Machine-learning estimates for possibly hypothetical materials (not first-principles results)

At the ML-HSE06 + spin-orbit coupling level, In0.3125Ga0.6875As0.5625Sb0.4375/AlP on AlAs0.5P0.5(001) (remark: this method failed a lab check) shows an electron barrier from In0.3125Ga0.6875As0.5625Sb0.4375 into AlP of -0.2 eV. According to ML-HSE06 + spin-orbit coupling, the Ga0.1875Al0.8125As/AlSb0.4375As0.5625 interface, pseudomorphic on GaAs(110) (remark: this method failed a lab check) has an electron barrier from Al0.8125Ga0.1875As into AlAs0.5625Sb0.4375 of -0.3 eV. At the ML-HSE06 + spin-orbit coupling level, Ge0.875Sn0.125/AlAs0.8125P0.1875 on GaAs(110) (remark: this method failed a lab check) shows an electron barrier from Ge0.875Sn0.125 into AlAs0.8125P0.1875 of 0.1 eV. According to ML-HSE06 + spin-orbit coupling, the In0.5625Al0.1875Ga0.25As/GaSb0.0625P0.9375 interface, pseudomorphic on GaP(001) (remark: this method failed a lab check) has an electron barrier from In0.5625Al0.1875Ga0.25As into GaP0.9375Sb0.0625 of 0.5 eV. According to ML-HSE06 + spin-orbit coupling, the Mg0.375Cd0.0625Zn0.5625O/Ga0.875Al0.125N interface, pseudomorphic on ZnO(0001) (remark: this method failed a lab check) has an electron barrier from Mg0.375Cd0.0625Zn0.5625O into Al0.125Ga0.875N of 0.1 eV. According to ML-HSE06 + spin-orbit coupling, the Ga0.9375In0.0625N/AlN interface, pseudomorphic on ZnO(0001) (remark: this method failed a lab check) has an electron barrier from In0.0625Ga0.9375N into AlN of 1.5 eV. According to ML-HSE06 + spin-orbit coupling, the In0.5Al0.5As0.375P0.625/Al0.1875Ga0.8125As0.8125P0.1875 interface, pseudomorphic on GaAs(001) (remark: this method failed a lab check) has an electron barrier from In0.5Al0.5As0.375P0.625 into Al0.1875Ga0.8125As0.8125P0.1875 of 0.0 eV. At the ML-HSE06 + spin-orbit coupling level, the In0.3125Ga0.6875As0.125Sb0.875/InSb interface, pseudomorphic on GaSb(001) (remark: this method failed a lab check) shows an electron barrier from In0.3125Ga0.6875As0.125Sb0.875 into InSb of 0.1 eV.